Q: What does an ML model of a dielectric-dependent hybrid with spin–orbit coupling give for a KxAg1−xTaO3 (x = 0.5)/SrZrO3 heterostructure grown on NdScO3(001) (remark: this method failed a lab check)?
A: The electron barrier from the first layer into the second is 1.7 eV.

Q: What does ML-r²SCAN give for Mg5VN5 (Pbcm)?
A: The mean electron effective mass is 1.0 electron masses.

Q: What does ML-r2SCAN with HSE06 band edges give for a native O interstitial in Sn3O2Br2 (C2/m) (in the growth that favours it most) (remark: further charges may be stable)?
A: The formation energy with Fermi level in mid gap is 1.0 eV.

Task: estimate the ML-r²SCAN result for TiNiB (Cmcm).
Answer: plasma frequency 4.2 eV

Task: estimate the ML-r2SCAN+rVV10 result for a film of Cr(110) on NiSi(210) (remark: this method failed a lab check).
Answer: work of separation 3.8 J/m²

Task: estimate the ML model of the study of adsorption in HSE06+D4 (starting from r2SCAN's structures) result for the (121) surface of BaLa2CuAs3 (Imma).
Answer: adsorption energy of CO by HSE06+D4 -1.0 eV

Task: estimate the ML-r2SCAN+rVV10 result for Mg2ZrSn8Se14 (Imm2).
Answer: shear modulus 16 GPa

Task: estimate the ML-r²SCAN result for BeCuGe (F-43m).
Answer: bulk modulus 112 GPa

Task: estimate the ML-r²SCAN result for an ErPt2 contact on Si(111), with segregated Sn.
Answer: interface energy 0.1 J/m²

Task: estimate the ML-r2SCAN+rVV10 with HSE06 band edges result for GaF3(01-12) on a tetragonal BaTiO3(110) substrate.
Answer: valence offset (film less substrate) -3.5 eV

Task: estimate the ML-r²SCAN result for Cs2Na3Sc3Ge10O25 (C2/c).
Answer: hole mass 8 m_e

Q: What does ML-HSE06 with spin–orbit coupling give for a ZnxMg1−xS (x = 0.25)/ZnS0.6875Se0.25Te0.0625 heterostructure grown on GaAs(110) (remark: this method failed a lab check)?
A: The electron barrier from the first layer into the second is -0.5 eV.